ML-DFT (r2SCAN) gives a-(SiO2)0.851(Y2O3)0.126(Sc2O3)0.023 (remark: a learned potential made the glass) a formation energy of -3.12 eV per atom.
ML-r²SCAN+D3 gives a-Ge15Sb24Te61 (remark: a learned potential made the glass) a formation energy of 0.01 eV per atom.
ML-DFT (r2SCAN) predicts that a-Si0.87Y0.13O1.606N0.219 (remark: a learned potential made the glass) has a formation energy of -2.75 eV per atom.
ML-r²SCAN+D3 predicts that a-Sb30Se70 (at.%) (remark: a learned potential made the glass) has a formation energy of -0.10 eV per atom.
ML-DFT (r2SCAN) predicts that a-(Al2O3)0.94(La2O3)0.06 (remark: a learned potential made the glass) has a formation energy of -3.16 eV per atom.
ML-r²SCAN+D3 predicts that a-Ge13As34Te43Se10 (remark: a learned potential made the glass) has a formation energy of 0.07 eV per atom.
ML-r²SCAN+D3 predicts that a-Si7Te60S33 (remark: a learned potential made the glass) has a formation energy of -0.03 eV per atom.
ML-DFT (r2SCAN) predicts that amorphous S79Sr11Sc10 oxide (remark: a learned potential made the glass) has a formation energy of -2.33 eV per atom.
ML-DFT (r2SCAN) gives amorphous Si67Al33 oxynitride with 37% N (remark: a learned potential made the glass) a formation energy of -2.20 eV per atom.
ML-DFT (r2SCAN) gives a-Si0.61Al0.33La0.04Y0.02O1.647N0.105 (remark: a learned potential made the glass) a formation energy of -2.89 eV per atom.
ML-DFT (r2SCAN) gives amorphous Al71Sb29 oxynitride with 33% N (remark: a learned potential made the glass) a formation energy of -2.07 eV per atom.
ML-DFT (r2SCAN) predicts that a-Si0.59Mg0.28Sr0.13O1.098N0.328 (remark: a learned potential made the glass) has a formation energy of -2.53 eV per atom.
ML-DFT (r2SCAN) gives amorphous Y55Sb28Al17 oxide (remark: a learned potential made the glass) a formation energy of -3.04 eV per atom.
ML-DFT (r2SCAN) gives a-(SiO2)0.482(Y2O3)0.205(TiO2)0.313 (remark: a learned potential made the glass) a formation energy of -3.28 eV per atom.
ML-DFT (r2SCAN) gives a-(SiO2)0.837(Ta2O5)0.081(La2O3)0.081 (remark: a learned potential made the glass) a formation energy of -3.03 eV per atom.
ML-DFT (r2SCAN) predicts that amorphous Si53Ta47 oxynitride with 10% N (remark: a learned potential made the glass) has a formation energy of -2.70 eV per atom.
ML-r²SCAN+D3 gives amorphous As53Sb20Se27 (remark: a learned potential made the glass) a formation energy of 0.04 eV per atom.
ML-r²SCAN+D3 predicts that a-Ga10Si10As33Se5S42 (remark: a learned potential made the glass) has a formation energy of -0.30 eV per atom.
ML-DFT (r2SCAN) gives amorphous Si68Y15Al11La6 oxynitride with 21% N (remark: a learned potential made the glass) a formation energy of -2.68 eV per atom.
ML-r²SCAN+D3 predicts that a-Si5Sb6Te89 (remark: a learned potential made the glass) has a formation energy of 0.09 eV per atom.
ML-DFT (r2SCAN) predicts that a-(SiO2)0.718(Y2O3)0.122(La2O3)0.09(Sc2O3)0.071 (remark: a learned potential made the glass) has a formation energy of -3.30 eV per atom.
ML-r²SCAN+D3 gives a-Ge54Te41Se5 (remark: a learned potential made the glass) a formation energy of 0.05 eV per atom.
ML-DFT (r2SCAN) predicts that a-(Ga2O3)0.887(MgO)0.113 (remark: a learned potential made the glass) has a formation energy of -2.26 eV per atom.
ML-DFT (r2SCAN) gives amorphous La53Al32Si15 oxide (remark: a learned potential made the glass) a formation energy of -3.43 eV per atom.